Properties predicted by machine learning for known or invented materials (not calculations):

Q: What does ML-r²SCAN+rVV10 give for indium boron silicon oxide glass (In0.84B0.08Si0.08O1.54) (remark: a learned potential made the glass)?
A: The Young's modulus of elasticity is 101 GPa.